Zn15PbSi8O32 [P1] / ML-r²SCAN+U, with HSE06's ε∞ / static relative permittivity 8
LiYMgMoO6 [P21] / ML-r2SCAN meta-GGA / static relative permittivity 19
MgO3 [C2/m] / ML-r²SCAN+U+rVV10 and PBEsol+U / static relative permittivity 5.8
GaS(SH) [Pnma] / ML-r2SCAN meta-GGA / static relative permittivity 8
Cu2Al6MgO12 [Pbcn] / ML-r²SCAN+U, with HSE06's ε∞ / static relative permittivity 11
MgSrAgF6 [P-31c] / ML-r²SCAN and HSE06 / static relative permittivity 7
Sr3HfSn2O9 [P-3m1] / ML-r2SCAN meta-GGA / static relative permittivity 28
CrTa2GeO8 [P2/c] / ML-r²SCAN+U, with HSE06's ε∞ / static relative permittivity 22
Bi3In3Al6ScAs13 [P4/n] / ML-r2SCAN meta-GGA / static relative permittivity 17
SnO [P2_12_12_1] / ML-r²SCANh / static relative permittivity 13
Ca2PdP2Se8 [C2/m] / ML-r2SCAN meta-GGA / static relative permittivity 11
BeLiAgF4 [Pnma] / ML-r2SCAN meta-GGA / static relative permittivity 7
AgK2P [Cmcm] / ML-r²SCAN and r²SCAN+rVV10 / static relative permittivity 10
HfPbO4 [P2_12_12] / ML-r2SCAN meta-GGA / static relative permittivity 23
ZnTiMo3O12 [R3c] / ML-r2SCAN meta-GGA / static relative permittivity 14
SrGa2Se2SO [C2/c] / ML-r²SCAN and r²SCAN+rVV10 / static relative permittivity 10